Surrogate-model predictions

compound, method, remark, W_sep [J/m2]
P4132 Ta3Al2C(100) on Pbam Y4C5(110), ML-predicted r²SCAN+rVV10, -, 3.2
R-3m LiCoO2(10-14) on R-3m Sr3P2O8(01-12), ML-predicted r²SCAN+rVV10, -, 1.1
Nb3B2(110) [P4/mbm] covered by TiRe(100) [Pm-3m], ML-predicted r²SCAN+rVV10, -, 5.4
LiO(10-12) [P63/mmc] covered by Nb(100) [Im-3m], ML-predicted r²SCAN+rVV10, this method failed a lab check: work of separation, 7.5